Approximate values: calculated results with some random noise added.

Applied to Sb substituting for As or P at the In0.5Ga0.5P/GaAs(001) interface (1.56 × 10¹⁴ atoms per square centimeter), approximate r2SCAN gives the energy of segregation to the interface from within GaAs as 0.05 eV.
Next is a hafnium monovacancy adjacent to an oxygen monovacancy (V(Hf)–V(O)) in hafnium silicate (I41/amd), where approximate HSE06 puts the Eb for neutral defects (energy released on pairing) at about 5.9 eV.
Note that the approximate r2SCAN solute segregation energy at the strongest trapping site for C in Ru at 400 K is -1.9 eV.
For a-HfO2 covered by crystalline Ti3ScC4 (remark: a learned potential made the glass), we find the approximate r2SCAN work of separation W_sep without relaxation to be 3.91 J/m^2.
The table lists the approximate r2SCAN Eb for S(O)^{0} + S(O)^{0} -> (S(O)-S(O))^{0} (energy released on pairing) for a sulfur atom occupying an oxygen lattice site adjacent to a sulfur atom occupying an oxygen lattice site (S(O)–S(O)) in beta-gallium(III) oxide as 0.27 eV.
For Be on Ga's site next to C on O's site in β-Ga2O3 (C2/m) (remark: Be_Ga–C_O(+5) has rearranged away from the named sites; Be_Ga–C_O(+5) may not be converged), the approximate r2SCAN metastable charge-state transition level (5+/4+) referenced to the VBM is about 2.12 eV.
The hole barrier height obtained with approximate r2SCAN with HSE06 band edges for the Zr/InGaP2(001) contact (remark: this method failed a lab check: a barrier's change between two contacts on one III–V crystal; this method failed a lab check: a barrier's change between two nitrides or other such compounds on Si or Ge) is about 1.2 eV.
The approximate HSE06 value of the charge-state transition level (−/2−) referenced to the VBM for Mg on Al's site next to Ti on Al's site in α-Al2O3 (R-3c) is 6.7 eV.
The lowest energy found relative to the nearest-neighbour configuration for defects 4.36 Å apart in charge state -2 obtained with approximate r2SCAN for Al on Si's site next to Al on Si's site in 3C-SiC (F-43m) is 0.0 eV.
The Q (diffusion) for diffusion of nickel-site silver via nickel vacancies in fcc nickel, according to approximate r2SCAN, is 2.3 eV.
For the Al0.5Ga0.5As/GaAs(001) heterostructure with an interfacial As atom replaced by P (1.56 × 10¹⁴ atoms per square centimeter), approximate HSE06 gives the energy of segregation to the interface from within GaAs as 0.04 eV.
The Eb for Hf(Al)^{+} + V(N)^{-} -> (Hf(Al)-V(N))^{0} (energy released on pairing) that approximate HSE06 assigns to a hafnium atom occupying an aluminum lattice site adjacent to a nitrogen monovacancy (Hf(Al)–V(N)) in wurtzite aluminum nitride (P63mc) is about 2.26 eV.
The approximate r2SCAN (VASP, unrelaxed, k points: 4, spin orbit: False) data give the E_seg (bulk → site) for Sn for Ge in plane 1 (site 3, with 1 Ni, 1 Ge and 2 Si as neighbours) at a contact of amorphous Ni0.50(Si,Ge)0.50 on Si0.5Ge0.5, sample 2 as about -0.32 eV.
Using approximate HSE06 + spin-orbit coupling, we find that the valence band discontinuity ΔEv (positive if higher in In0.8125Al0.1875As0.125P0.875) for the In0.8125Al0.1875As0.125P0.875/In0.625Ga0.375As0.5P0.5 heterojunction on a (001) InP substrate is about -0.38 eV.
